{"formula": "Ga3Zn2Ag2", "sg": "C2/m", "xc": "ML-r2SCAN", "unscreened plasma energy of free electrons [eV]": 7.49}
{"formula": "SrCaGe4", "sg": "Immm", "xc": "ML-r2SCAN", "unscreened plasma energy of free electrons [eV]": 5.11}
{"formula": "Co2Ru2Y", "sg": "Fddd", "xc": "ML-r2SCAN", "unscreened plasma energy of free electrons [eV]": 2.78}
{"formula": "Ti4PTe5", "sg": "C2/m", "xc": "ML-r2SCAN", "unscreened plasma energy of free electrons [eV]": 2.26}